These calculated values have been blurred a little, so none is exact

According to approximate HSE06, Al on Si's site next to B on Si's site in diamond cubic Si (Fd-3m) (remark: Al_Si–B_Si(0) may not be converged) has a (0/−) CTL above the VBM of 0.24 eV.
At the approximate HSE06 level, a cadmium-for-gallium substitution complexed with a manganese-for-gallium substitution in α-gallium nitride shows a (0/−) CTL above the VBM of 1.38 eV.
At the approximate HSE06 level, Ag on Zn's site next to Li on Zn's site in wurtzite ZnO (P63mc) shows a (0/−) CTL above the VBM of 0.76 eV.
At the approximate HSE06 level, an aluminum-for-hafnium substitution complexed with a magnesium-for-hafnium substitution in ordered Hf0.5Zr0.5O2 (Pc, no. 7) (compositionally ordered alloy) (remark: the host may rearrange around Al_Hf–Mg_Hf(+1); a lower state of Al_Hf–Mg_Hf(+1) may be missing; the host may rearrange around Al_Hf–Mg_Hf(0)) shows a (+/0) CTL above the VBM of 0.8 eV.
At the approximate HSE06 level, an arsenic-for-silicon substitution complexed with a sulfur-for-oxygen substitution in quartz (silica) (P3_221, no. 154) shows a (+/0) CTL above the VBM of 4.71 eV.
According to approximate HSE06, an aluminum-for-hafnium substitution complexed with a niobium-for-hafnium substitution in monoclinic hafnium oxide (P2_1/c, no. 14) has a (−/2−) CTL above the VBM of 4.82 eV.
At the approximate HSE06 level, a carbon-for-nitrogen substitution complexed with an oxygen-for-nitrogen substitution in beta-silicon nitride (remark: C_N–O_N(-1) has rearranged away from the named sites; the host may rearrange around C_N–O_N(-1)) shows a (0/−) CTL above the VBM of 4.41 eV.
According to approximate HSE06, a beryllium-for-boron substitution complexed with a missing nitrogen atom in h-boron nitride (P6_3/mmc, no. 194) has a (0/−) CTL above the VBM of 4.53 eV.